A machine-learned model estimated all of the following values to approximate the stated functional; they are not calculations or measurements. Some random noise has been added.

ML-HSE06 hybrid DFT binding energy Eb (neutral defects, isolated defects minus complex) for a vanadium interstitial neighboring a ruthenium interstitial in hexagonal lanthanum oxide: about 1.3 eV.
Within ML-HSE06 hybrid DFT, the binding energy (positive if they attract) (between neutral defects) for the Fe<sub>i</sub>-Zr<sub>i</sub> associate in ZnO comes to about 0.72 eV.
The E_bind for neutral defects (positive means attraction) for Au(i)–v(N) in wurtzite GaN (P63mc, no. 186), according to ML-HSE06 hybrid DFT, is 5.83 eV.
For the Ru(i)-Sb(O) associate in alpha-Al2O3, the ML-HSE06 hybrid DFT binding energy (neutral defects, energy cost of separating the pair) is 4.35 eV.
